Learned estimates of DFT results for real and hypothetical materials (not first-principles results)

ML-r2SCAN gives amorphous Si64Al27Y9 oxynitride with 36% N (remark: a learned potential made the glass) a formation energy of -2.30 eV/atom.

ML-r2SCAN with HSE06 band edges gives the Mn self-interstitial in MnCa5O6 (space group C2/m) (under the most favorable growth conditions for the defect) (remark: further charges may be stable) a formation energy for EF in the middle of the band gap of 3.58 eV.

ML-r2SCAN with HSE06 band edges predicts that Ti3Pt5 on Si(111) (remark: this method failed a lab check) has a barrier height ΦBn of 0.61 eV.

ML-r2SCAN+rVV10 predicts that the (112) facet of VNb5Ta4 (space group P4/mmm) has a work function φ of 4.27 eV.

ML-RPBE gives the (101) facet of PdLaSi (space group Pnma) a S adsorption energy (RPBE) of -2.29 eV.

ML-r2SCAN+rVV10 predicts that amorphous Te0.59Sb0.25Ge0.16 (remark: a learned potential made the glass) has a density of 5.74 g/cm3.

ML-r2SCAN gives Zn2Ga2O5 (space group R3m) a static k value of 12.5.

ML-HSE06 on a learned potential's paths predicts that O vacancy hopping in Sn7TiO16 (space group Cmmm) (ion charge: -2, path: the easiest) has a migration barrier Em of 1.29 eV.

ML-r2SCAN+rVV10 gives Sr2N in bilayer form (remark: this method failed a lab check) an interlayer separation energy of 0.469 J m⁻².

ML-r2SCAN gives the (010) facet of Hf3Ca6SeO14 (space group Cc) an IP of 4.90 eV.

ML-r2SCAN+rVV10 with HSE06 band edges gives Tl(0001) on HfO2(100) (polar orthorhombic hafnia structure) a barrier height ΦBn of 1.46 eV.

ML-r2SCAN+rVV10 with HSE06 band edges predicts that SrSn(001) [Cmcm] on a ZrO2(110) [P21/c] substrate, fit 2 (remark: this method failed a lab check) has a barrier height ΦBn of 1.04 eV.

an ML model of a learned potential predicts that amorphous As84Al16 oxynitride with 19% N has a density of 3.78 g/cm3.

ML-r2SCAN predicts that La6SbAs2P3 (space group C2/m) has an E_f of -1.77 eV/atom.

ML-r2SCAN+rVV10 gives amorphous aluminum tantalum gallium oxynitride (Al0.39Ta0.33Ga0.28O1.331N0.333) (remark: a learned potential made the glass) a formation energy of -2.47 eV/atom.

ML-r2SCAN+rVV10 predicts that Cu2Na3CsP2 (space group Pm) has an effective hole mass of 0.98 mₑ.

ML-r2SCAN+rVV10 predicts that the (001) facet of ScAg3O3 (space group P21/m) has a surface energy per unit area of 0.94 J m⁻².

ML-r2SCAN gives AlMnSi2 (space group Cmc21) an estimated electronic band gap of 0.00 eV.

ML-PBEsol+SOC gives Ti4Sb3 (space group I-43d) a bulk resistivity at room temperature of 116 uOhm cm.

ML-r2SCAN predicts that amorphous SiO2/HfO2 with an oxide layer of 50% Ag and 50% V (remark: a learned potential made the glass; this method failed a lab check; the HfO2 is largely crystalline) has a ΔVth of -0.616 V.

ML-r2SCAN predicts that Sn5PdBi3 (space group P-62m) has a shear modulus of 11.2 GPa.

ML-r2SCAN, quasi-harmonic to first order predicts that Ru3IrCo2 (space group R-3m) has a r2SCAN-calculated average linear thermal expansivity at T = 300 K of 8.6 ppm/K.

ML-r2SCAN+rVV10 predicts that an ErMg(110) [Pm-3m]/NbFeSb(100) [F-43m] junction (remark: this method failed a lab check) has a work of interfacial separation of 2.77 J m⁻².

ML-r2SCAN predicts that Hf4CaBa3O12 (space group R3c) has a directionally averaged lattice thermal conductivity κl at 300 K for a monoisotopic composition (Peierls–Boltzmann equation, r2SCAN) of 3.5 W/(m K).